| Crystal | Space group | Functional | Remark | Band gap Eg including spin-orbit coupling (r2SCAN) [eV] |
|---|---|---|---|---|
| FrHF2 | I4/mcm | ML-r2SCAN with spin–orbit coupling | - | 6.65 |
| sodium carbide | Immm | ML-r2SCAN with spin–orbit coupling | - | 3.81 |
| Pb3Ca3B2MoO14 | P321 | ML-r2SCAN with spin–orbit coupling | - | 1.51 |
| C22H24Cl2O8 | P-1 | ML-r2SCAN with spin–orbit coupling | - | 2.72 |
| BaGaIO6 | P312 | ML-r2SCAN with spin–orbit coupling | - | 3.34 |
| cesium zinc phosphate | Pnma | ML-r2SCAN with spin–orbit coupling | - | 4.69 |
| CaMnSiS4 | C2/c | ML-r2SCAN with spin–orbit coupling | - | 2.19 |
| MgIBr | P3m1 | ML-r2SCAN with spin–orbit coupling | - | 4.03 |
| Sn(OBN)2 | P-1 | ML-r2SCAN with spin–orbit coupling | - | 2.47 |
| CsCuC2 | P42/mmc | ML-r2SCAN with spin–orbit coupling | - | 1.94 |
| BiIF8 | P-1 | ML-r2SCAN with spin–orbit coupling | - | 3.67 |
| Gd2YMgTaO8 | Cmcm | ML-r2SCAN with spin–orbit coupling | - | 3.90 |
| Y3Ga5S12 | P21/m | ML-r2SCAN with spin–orbit coupling | - | 2.24 |
| Ti5H5N5O5 | C2/c | ML-r2SCAN with spin–orbit coupling | - | 1.98 |
| K2NaSb | P63/mmc | ML-r2SCAN with spin–orbit coupling | - | 0.81 |
| FrKBeBr4 | P21/m | ML-r2SCAN with spin–orbit coupling | - | 5.07 |
| KMnAlO4 | P2/m | ML-r2SCAN with spin–orbit coupling | - | 2.52 |
| RbK2Rh3F12 | R-3m | ML-r2SCAN with spin–orbit coupling | - | 1.46 |
| C3H11Br3InNSn | P21/c | ML-r2SCAN with spin–orbit coupling | - | 3.04 |
| NbSbO4 | Pc | ML-r2SCAN with spin–orbit coupling | - | 2.56 |
| barium hexaselenohypodiphosphate | P21/c | ML-r2SCAN with spin–orbit coupling | - | 2.58 |
| Cr3In3Sb4H6O18 | P-1 | ML-r2SCAN with spin–orbit coupling | - | 1.54 |
| Fr6YbNd2Br4Cl8 | P1 | ML-r2SCAN with spin–orbit coupling | 4f levels left out | 0.35 |
| K2Li2GeS4 | P21/c | ML-r2SCAN with spin–orbit coupling | - | 3.15 |
| GaTeF | Pnnm | ML-r2SCAN with spin–orbit coupling | - | 2.31 |
| PdO2 | R-3m | ML-r2SCAN with spin–orbit coupling | - | 1.47 |
| Y3ClO6F2 | P1 | ML-r2SCAN with spin–orbit coupling | - | 4.21 |
| C10H10N2O6 | P-1 | ML-r2SCAN with spin–orbit coupling | - | 2.97 |
| Ag2Se3 | P-1 | ML-r2SCAN with spin–orbit coupling | - | 0.34 |
| HCaAsO4 | Cmcm | ML-r2SCAN with spin–orbit coupling | - | 4.53 |
| Y5Sc3Bi3Sb3O24 | P-1 | ML-r2SCAN with spin–orbit coupling | - | 3.24 |
| Yb2(CN2)3 | R32 | ML-r2SCAN with spin–orbit coupling | - | 0.52 |